Bi2YLi3S6 [C2/m] by ML-r2SCAN shifted to the HSE06 gap -> static refractive index n(0) 2.76
In3AgP2S2 [P-4m2] by ML-r2SCAN+rVV10 shifted to the HSE06 gap -> static refractive index n(0) 2.76